Within ML-r²SCAN+rVV10 with HSE06 band edges, L12 ScRh3 (100) on top of tetragonal AlGaAs2 (001) [zincblende (100)] (remark: this method failed a lab check) is found to have an n-type Schottky barrier height of 1.00 eV.
hafnium silicate covered by Zr3W was studied in ML-r2SCAN (remark: a learned potential made the glass), where its unrelaxed W_sep equals 2.74 J/m2.
Li4MgSe3(101) surface [I41/a, #88] was studied in ML-r2SCAN, where its E_surf equals 0.40 J/m2.
amorphous Si0.43Te0.31Ga0.15Sb0.11 was studied in ML-r²SCAN with HSE06's shift (remark: a learned potential made the glass; this method failed a lab check), where its predicted E_Tauc equals 0.76 eV.
amorphous Ni51Hf29Ge20 was studied in ML-r2SCAN (remark: a learned potential made the glass; the modulus is about 15% above a fully relaxed glass's), where its Young's modulus of elasticity equals 120 GPa.
NaTl3Bi12Cl8O16 [R-3m, #166] was studied in ML-r²SCAN+rVV10, where its predicted electronic band gap equals 2.19 eV.
Y2Tc3Si [P63/mmc, #194] was studied in ML-r²SCAN+rVV10, where its incompressibility equals 165 GPa.
Within ML-r²SCAN on a learned potential's paths, diffusion of interstitial niobium in Mg2NbN3 [Fddd, #70] (ion charge: 2, path: the easiest) is found to have a migration barrier of 1.31 eV.
Iodine vacancy diffusion in Rb2Pd(IO3)6 [R-3, #148] (ion charge: 3, path: the easiest) was studied in ML-HSE06 on a learned potential's paths, where its migration barrier equals 1.66 eV.
Mg3ZnTe4(110) surface [I-42m, #121] was studied in ML-r²SCAN+rVV10, where its E_vac − E_VBM equals 5.97 eV.
amorphous SiO2/HfO2 with an oxide layer of 50% Ac and 50% Ta was studied in ML-r2SCAN (remark: a learned potential made the glass; this method failed a lab check; the HfO2 is largely crystalline), where its ΔVt equals -0.376 V.
Within ML-GW (G0W0 from r²SCAN), SnCdHfTe4 [Ama2, #40] is found to have a predicted electronic band gap of 1.20 eV.